Calculated results with some random noise added

When a nearest-neighbor pair of an extra, interstitial lithium atom and silicon at a hafnium site in monoclinic HfO2 [P21/c] is calculated with approximate HSE06 (remark: some electrons of Si_Hf(-2) may be the host's own), the binding energy of the complex formed via Si_Hf(-2) + Li_i(+1) → Si_Hf–Li_i(-1) is 1.51 eV. We ran approximate HSE06 on the Sn_Ga-V_Ga pair in wurtzite GaN and found that its binding energy associated with Sn_Ga(+1) + v_Ga(-1) → Sn_Ga–v_Ga(0) is 0.83 eV. We ran approximate HSE06 on the nearest-neighbour configuration of Hf occupying one Si site and the F interstitial in α-quartz SiO2 [P3221] (remark: the host may rearrange around Hf_Si–F_i(0); Hf_Si–F_i can rearrange into a lower defect; F_i can rearrange into a lower defect) and found that its binding energy for Hf_Si(0) + F_i(0) → Hf_Si–F_i(0) is 1.05 eV. When the nearest-neighbour pair of Ge on the La sublattice and Ge substituting for La in hexagonal La2O3 is calculated with approximate HSE06, the charge-conserving binding energy for Ge_La(-1) + Ge_La(-1) → Ge_La–Ge_La(-2) is 0.46 eV. When N at a site normally held by B paired with substitutional B on the N site at nearest-neighbour distance in hexagonal BN is calculated with approximate HSE06 (remark: B_N(+1) may not be converged; N_B(+2) may not be converged), the binding energy (Fermi level at the valence band's top) is 4.47 eV. When a complex of a Ga atom occupying a Zr site and Ge on the Zr site in monoclinic ZrO2 [P21/c] is calculated with approximate HSE06, the neutral-state association energy is 0.4 eV. We ran approximate HSE06 on a Se_Si substitution paired with Te substituting for Si in diamond cubic Si and found that its binding energy of the complex formed via Se_Si(0) + Te_Si(0) → Se_Si–Te_Si(0) is 1.68 eV.